Estimates for ideal, clean interfaces

Co2FeAl (100) (Fm-3m)/WS2 (0001) (P63/mmc) stack by ML-r2SCAN+rVV10 (remark: this method failed a lab check: work of separation) -> work of separation 1.75 J/m²